Within ML-GW (G₀W₀@r²SCAN), Sn7Zn16PbO32 (space group C2/c) is found to have a predicted band-gap energy of 3.0 eV.
Within ML-r²SCAN, Sn7Mg6Hf3Sr3O29 (space group Cc) is found to have an electronic contribution to the dielectric constant of 3.6.
Within ML-r²SCAN+U, Ba2NiP2O8(OH) (space group P21/m) is found to have a predicted band-gap energy of 0.8 eV.
Within ML-r²SCAN, a dilute Ir solute in In (space group I4/mmm) is found to have an E_sol relative to the pure solute element of 0.8 eV.
O-doped Ag at 600 K was studied in ML-r²SCAN, where its Gibbs free energy of grain boundary segregation equals -0.4 eV.
Co on Mg's site in Ca2MgC6O6N6 (space group R-3) was studied in ML-HSE (remark: further charges may be stable), where its (0/−1) defect level above the top of the valence band equals 4.9 eV.
amorphous Ge54Se35Te11 was studied in ML-r²SCAN with HSE06's shift (remark: a learned potential made the glass; this method failed a lab check), where its predicted optical band gap Eg from the Tauc plot equals 0.6 eV.
Ca migration by the vacancy mechanism in CaBiO3 (space group R-3) (charge: 2, path: the easiest) was studied in ML-HSE06 on a learned potential's paths, where its diffusion barrier equals 1.7 eV.
Within ML-r²SCAN+rVV10 with HSE06 band edges, a Ti(10-11) contact to monolayer h-BN (remark: this method failed a lab check) is found to have a φBn of 1.9 eV.
Vacancy-mediated Mg self-diffusion in Mg2SiO4 (space group Pbam) (ion charge: 2, path: the easiest) was studied in ML-r²SCAN+U on a learned potential's paths, where its diffusion barrier equals 0.7 eV.
La8IrUTa6O32 (space group P1) was studied in ML-r²SCAN, where its incompressibility equals 143 GPa.
Within ML-HSE06+SOC, a Ga0.6875In0.3125As/In0.0625Al0.1875Ga0.75As heterostructure on a (001) InP substrate (remark: this method failed a lab check) is found to have a VBO (first layer − the second layer) of 0.0 eV.
A Sn-for-In substitution in InZn2AgTe4 (space group I-42m) (growth conditions most conducive to defect formation) was studied in ML-r²SCAN+rVV10 with HSE06 band edges (remark: further charges may be stable), where its defect formation energy at mid-gap equals 0.6 eV.
Within ML-r²SCAN, Cu2SiO3 (space group Cmc21) is found to have an average electron effective mass of 0.8 m_0.
Within ML-r²SCAN, the (100) facet of Bi3Te4I (space group C2/m) is found to have an E_vac − E_VBM of 5.6 eV.
the CuAu(101)/MgB-terminated aluminium diboride-structured MgB2(10−14) interface was studied in ML-r²SCAN+rVV10 (remark: this method failed a lab check), where its interfacial work of separation equals 2.4 J/m².
a Ga0.9375In0.0625P/Al0.8125Ga0.1875As0.25P0.75 heterostructure on a (001) GaP substrate was studied in ML-HSE06+SOC (remark: this method failed a lab check), where its VBO (first layer − the second layer) equals 0.3 eV.
Within ML-r²SCAN+rVV10 with HSE06 band edges, F-43m GaSb(110) on Pnma YScO3(100) is found to have a VBO (film − the substrate) of 3.5 eV.
BiLaNa2S4 (space group P2/m) was studied in ML-r²SCAN+rVV10, where its effective mass of holes equals 1.0 m_0.
Within ML-r²SCAN, Li3C2I (space group Cm) is found to have a modulus of rigidity (G) of 10 GPa.
Within ML-r²SCAN+rVV10 with HSE06 band edges, the P21/c Pd7Se2(10-1)/I-42d ZnSnAs2(100) contact (remark: this method failed a lab check) is found to have a φBn of 0.3 eV.
The (010) facet of Y3Cr2Hf2 (space group C2/m) was studied in ML-r²SCAN, where its adsorption energy E_ads of F at the r2SCAN level equals -3.2 eV.
a PdCu3/InGaP2(110) stack was studied in ML-r²SCAN, where its interfacial energy σ equals 0.5 J/m².
Within ML-r²SCAN+rVV10 with HSE06 band edges, a ZrSiS contact to monolayer α-In2Se3 (octahedral In down) (remark: this method failed a lab check) is found to have a φBn of -0.2 eV.
Within ML-r²SCAN, PdPrP (space group P63/mmc) (remark: 4f levels left out) is found to have a predicted band-gap energy of 0.0 eV.
Within ML-r²SCAN, the Hf3Mn–a-HfO2 interface, interfacial oxygen 7 nm⁻² (remark: a learned potential made the glass; this method failed a lab check) is found to have an effective work function of 3.5 eV.
Within ML-r²SCAN and r²SCAN+rVV10, LiHSeO4 (space group Pmn21) is found to have a static dielectric constant κ of 5.4.
Within ML-r²SCAN+rVV10 with HSE06 band edges, a vacancy on the Se sublattice in NiTl2As4Se8 (space group P-1) (remark: further charges may be stable) is found to have a (0/−1) defect level above the top of the valence band of 1.1 eV.
Mn2MgGe4O12 (space group C2) was studied in ML-r²SCAN+U, where its effective mass of holes equals 5 m_0.
Within ML-HSE06+SOC, a GaP0.75As0.25/GaP0.3125As0.6875 heterostructure on a (110) InP substrate (remark: this method failed a lab check) is found to have a CBO (second layer − the first layer) of -0.1 eV.
Ba16In7Sn (space group Pnma) was studied in ML-r²SCAN, where its ΔEf equals -0.4 eV atom⁻¹.
AlPd2Ca (space group P63/mmc) was studied in ML-r²SCAN, where its intraband plasma frequency equals 5.8 eV.